Values estimated by a neural network for real and hypothetical materials.

[ML-r2SCAN] hexagonal YMg₃Hf₂ (P6/mmm): luminous transmittance T_lum for a 10 nm thin film = 24 %
[ML-r2SCAN+rVV10] tetragonal HfRuBi₂ (P4/nmm): real part of the dielectric function at 633 nm = -3
[ML-r2SCAN] rhombohedral Ca₅Ga₄Ge₂O₁₅ (R-3): non-SOC r2SCAN band gap = 3.7 eV
[ML-r2SCAN] monoclinic La₄PtSe₇ (C2/m): 33 component of the elastic stiffness tensor in Voigt notation = 83 GPa
[ML-r2SCAN] orthorhombic BaIn₂O₄ (Cmcm), at 300 kelvin: Λ_median of heat-carrying phonons = 26 nm
[ML-r2SCAN+U] orthorhombic Ra₂CeO₄ (Pbam): magnetic energy difference ΔE = E_other − EFM (lowest-energy other order) = -1 meV per magnetic atom
[ML-r2SCAN+rVV10] SeGeTe4 (P2/m): unscreened Drude plasma energy = 4.1 eV
[ML-r2SCAN] orthorhombic Ni₃Ga (Pmmn): ratio of absorption cross-section to particle volume for a small sphere suspended in water at wavelengths of 700 to 1350 nm = 3.9 μm²/μm³
[ML-r2SCAN] tetragonal SrPdYIn₂ (I4mm): E_coh (SOC) = 3.6 eV atom⁻¹
[ML-r2SCAN] tetragonal zinc diphosphide (P4₃2₁2): maximum IR mode intensity = 64 km/mol
[ML-r2SCAN+rVV10] orthorhombic La₄AsTe₃ (Cmmm): interband part of Im ε(ω) at a photon energy of 1.25 eV = 2.9
[ML-r2SCAN] rhombohedral Pu₂Cu₃Pd (R-3m): spectral width of the hyperbolic regime = 0.00 eV